the trigonal HfS2(0001)/orthorhombic PdP2O6(010) interface was studied in ML-r2SCAN+rVV10 with HSE06 band edges, where its valence offset (film less substrate) equals 2.1 eV.
Within ML-r2SCAN+rVV10 with HSE06 band edges, the cubic AlP(110)/zircon-type CaCrO4(100) interface is found to have a valence offset (film less substrate) of 2.8 eV.